ML estimates for materials that may not exist (not first-principles results)

At the ML-HSE06 with spin–orbit coupling level, the Ge0.875Sn0.125/Si0.15625Ge0.84375 heterojunction grown on In0.3125Al0.6875As(110) (remark: this method failed a lab check) shows an electron barrier from Ge0.875Sn0.125 into Si0.15625Ge0.84375 of 0.0 eV. According to ML-HSE06 with spin–orbit coupling, the Si/GaAs0.1875P0.8125 heterojunction grown on GaAs(001) (remark: this method failed a lab check) has a hole barrier from Si into GaAs0.1875P0.8125 of 0.1 eV. According to ML-DFT (r2SCAN), Na2Ca4Sn6P9H3 (Pmn21) has an estimated bandgap energy of 1.1 eV. At the ML-r²SCAN+rVV10 level, Hf0.52Nb0.37Ti0.11Ox glass (remark: a learned potential made the glass) shows a formation energy of -3.3 eV per atom. According to ML-DFT (r2SCAN), the (10-1) facet of GaY6N3 (P21/m, monoclinic) has an E_surf of 1.1 J/m². According to ML-r²SCAN+rVV10, Cmcm KCuO2(010) on R-3m RbTmO2(0001), fit 2 (remark: this method failed a lab check) has a work of separation of 0.7 J/m². According to ML-DFT (r2SCAN), Sn2GeSe4S2 (C2/m, monoclinic) has a G of 17 GPa. At the ML-DFT (r2SCAN) level, AcZnPO (P-1, triclinic) (at 300 kelvin) shows a kL (no isotope scattering) of 5 W/m·K. According to ML-r²SCAN+rVV10 with HSE06 band edges, N on Se's site in Ag2CdSiTe2Se2 (C2) (in the growth that favours it most) (remark: further charges may be stable) has a defect formation energy with EF halfway between the VBM and CBM of 2.9 eV. At the ML-DFT (r2SCAN) level, La2Ag4Zn3Sn (P-4m2, tetragonal) shows an estimated bandgap energy of 0.0 eV. According to ML-DFT (r2SCAN), Al3Mg in contact with a-ZrO2 (remark: a learned potential made the glass; this method failed a lab check) has a WF_eff of 3.6 eV. At the ML-DD-RSH-CAM level, Ge on N's site in MoN2 (P63/mmc) (remark: further charges may be stable) shows an ε(0/-1) − Ev of 0.2 eV.